Estimates, from a fitted model

Columns: ML-estimated Debye temperature [K]; ML-estimated room-temperature thermal conductivity [W/mK]; ML-estimated Young modulus [GPa]; ML-estimated bulk modulus K [GPa]
Pt2SnCe is 200 14.4 110 123
Tb7B8Pt3 is 350 8.3 180 132
SnTa2C is 300 30.8 220 205
Ga5Cr13Sm6 is 290 4.11 100 78
Hf0.15Zr0.85 [P63/mmc] is 260 18.4 100 94
MnB6Pt12 is 250 16.3 180 255
Sn4Ce is 200 20.7 69 58
BaNi1.63Co0.37As2 is 250 12.7 80 69